| Formula | Symmetry | System | Method | Remark | E_vac − E_VBM [eV] |
|---|---|---|---|---|---|
| ZnC2O5 | Pbcn | (211) surface, from the bulk band edges | ML-r²SCAN | - | 8.03 |
| LuTaO4 | C2/c, #15 | (010) surface, from the bulk band edges | ML-HSE06 | - | 8.76 |
| ScC6As | P6_3mc, #186 | (10-12) surface, from the bulk band edges | ML-HSE06 | - | 6.28 |
| BaCa4Sn3O11 | Pmmn, #59 | (001) surface, from the bulk band edges | ML-HSE06 | - | 5.62 |
| hexagonal perovskite Ba3Cr2WO9 | - | (10-10) surface, from the bulk band edges | ML-HSE06 | - | 4.97 |
| ZnSc2Te2Se2 | P2/m | (001) surface, from the bulk band edges | ML-HSE06 | - | 5.50 |
| ScAl4P5 | Cmc2_1, #36 | (100) surface, from the bulk band edges | ML-HSE06 | - | 6.03 |
| RbEuBr3 | Pnma, #62 | (101) surface, from the bulk band edges | ML-HSE06 | - | 4.67 |
| Y3BaO5(OH)3 | P2_1/m, #11 | (201) surface, from the bulk band edges | ML-r2SCAN+U | - | 5.08 |
| Ca2PS3N | P-1, #2 | (101) surface, from the bulk band edges | ML-r²SCAN | - | 5.54 |
| ErScO3 | P6_3/mmc, #194 | (0001) surface, from the bulk band edges | ML-r²SCAN | 4f levels left out | 6.08 |
| LaY2Lu3Mo2N10 | P2/c, #13 | (121) surface, from the bulk band edges | ML-HSE06 | - | 4.74 |
| Ni(MnO)2(PO4)2 | P2_1/c, #14 | (010) surface, from the bulk band edges | ML-r2SCAN+U | - | 7.45 |
| Li7BiSe2 | P6_3/mmc, #194 | (10-12) surface, from the bulk band edges | ML-HSE06 | - | 3.58 |
| Ba2Sc2Se5 | P-3m1, #164 | (0001) surface, from the bulk band edges | ML-HSE06 | - | 6.27 |
| ScHoO3 | P6_3cm, #185 | (11-20) surface, from the bulk band edges | ML-HSE06 | 4f levels left out | 6.52 |